Machine-learning estimates, not calculations

formula, theory, work of separation [J/m²]
Pnma Ru2Si(001) on P4/mmm CuAu(110), ML-r²SCAN+rVV10, 3.05
rhombohedral LiPb(11-20) with a tetragonal TiAl3(101) overlayer, ML-r²SCAN+rVV10, 1.6
β′-TaRu(101) with a cubic HoTe(100) overlayer, ML-r²SCAN+rVV10, 2.15
I4/mmm Sr4As2O(001) on P2/c MgWO4(110), ML-r²SCAN+rVV10, 1.03